Values estimated by a neural network for materials that may not exist:

At the ML-r2SCAN level, AlRh$_{6}$Hg (P4/mmm) shows a states at the Fermi level of 0.9 per eV per atom.
According to ML-r2SCAN, Sn$_{2}$Mg$_{5}$Pu$_{2}$Ca$_{4}$ (P2/m) has a states at the Fermi level of 0.58 per eV per atom.
At the ML-r2SCAN level, Ga4Bi3Sb (I-42m) shows a states at the Fermi level of 0.009 per eV per atom.
At the ML-r2SCAN level, Ti4Pd3Ag (R-3m) shows a states at the Fermi level of 0.9 per eV per atom.
According to ML-r2SCAN, Ga$_{3}$Al$_{4}$HfAs$_{16}$ (C2/m) has a states at the Fermi level of 0.14 per eV per atom.
At the ML-r2SCAN level, Al$_{5}$HfSc$_{4}$ (P4/mmm) shows a states at the Fermi level of 0.54 per eV per atom.
At the ML-r2SCAN level, Au$_{3}$Ni$_{4}$InSc$_{4}$Mg$_{4}$ (F$\bar{4}$3m) shows a states at the Fermi level of 0.58 per eV per atom.
According to ML-r2SCAN, GaCu$_{2}$Ca (Pmmn) has a states at the Fermi level of 0.38 per eV per atom.
At the ML-r2SCAN+rVV10 level, CrYC (P2$_{1}$/m) shows a states at the Fermi level of 0.44 per eV per atom.
According to ML-r2SCAN, Ni$_{9}$MnSbSe$_{9}$ (Pmn2$_{1}$) has a states at the Fermi level of 0.56 per eV per atom.
According to ML-r2SCAN, YPd3Al2 (P6/mmm) has a states at the Fermi level of 0.39 per eV per atom.
At the ML-r2SCAN level, Y5OSi2 (I4/mcm) shows a states at the Fermi level of 0.63 per eV per atom.
At the ML-r2SCAN level, Ga$_{8}$BeSc$_{2}$ (P4/mmm) shows a states at the Fermi level of 0.35 per eV per atom.
According to ML-r2SCAN, Ti$_{2}$Cu$_{2}$GeTbP$_{2}$ (P$\bar{4}$m2) has a states at the Fermi level of 0.37 per eV per atom.
At the ML-r2SCAN level, WMo2Cr3 (Cmmm) shows a states at the Fermi level of 0.43 per eV per atom.
According to ML-r2SCAN, Pt$_{3}$SrBa$_{5}$ (P2/m) has a states at the Fermi level of 0.39 per eV per atom.